| crystal | symmetry | case | method | remark | result |
|---|---|---|---|---|---|
| Ca2Ti3Ru2 | C2/m | - | ML-r2SCAN meta-GGA | - | bare plasma frequency ω_pl 2.5 eV |
| K0.5Na0.5NbO3/Sr0.5Pb0.5SnO3 interface on a (001) PbSnO3 substrate | - | - | an ML model of a dielectric-dependent hybrid + SOC | this method failed a lab check | valence band step from Sr0.5Pb0.5SnO3 to K0.5Na0.5NbO3 -0.2 eV |
| β-Li3Sb (110)/cubic GaAs (110) interface | - | - | ML-r2SCAN+rVV10 | this method failed a lab check | work of separation 0.9 J/m^2 |
| CrNi2Pd9 | P4/mmm | - | ML-r2SCAN meta-GGA | - | heat of formation 0.0 eV per atom |
| Zr-terminated CaZrO3 (010)–Rh (001) interface | - | - | ML-r2SCAN+rVV10 with HSE06 band edges | - | E_c − E_F at the interface 2.7 eV |
| CdSc4Se7 | P-3m1 | - | ML-HSE06 hybrid DFT | - | predicted bandgap 1.4 eV |
| NaBiTe2 | I4_1/amd | - | ML-r2SCAN meta-GGA | without LO-TO splitting | highest-frequency Γ mode without LO–TO splitting 146 cm-1 |
| Cs10Bi8Cu4S19 | P-1 | at T = 300 K | ML-r2SCAN meta-GGA | - | κ_L (isotopically pure) 0.4 W/mK |
| NaTaO3/BiInO3 on LSAT(001) | - | - | an ML model of a dielectric-dependent hybrid + SOC | this method failed a lab check | valence band step from BiInO3 to NaTaO3 -1.2 eV |
| Tb6ThS8 | I4_1md | - | ML-r2SCAN meta-GGA | - | heat of formation -2.3 eV per atom |
| MnBr2·4H2O | P2_1/c | - | ML-r2SCAN+U and HSE06 | - | clamped-ion dielectric permittivity ε(∞) 2.6 |
| Ti3Au contact on AlAs (110) | - | - | ML-r2SCAN meta-GGA | - | interfacial energy 0.6 J/m^2 |
| NaCuSb | P4/nmm | - | ML-r2SCAN meta-GGA | - | resistivity ρ at 300 K 19 μΩ-cm |
| LaCdPO | P4/nmm | Va_La defect | ML-r2SCAN with HSE06 band edges | further charges may be stable | charge-state transition level (0/-1) referenced to the VBM 0.1 eV |
| a-Si0.64Mg0.36O1.362N0.186 | - | - | ML-r2SCAN meta-GGA | a learned potential made the glass | per-atom formation energy -2.7 eV per atom |
| K2AgVO4 | P21/m | - | ML-r2SCAN meta-GGA | - | hole eff. mass 3 m0 |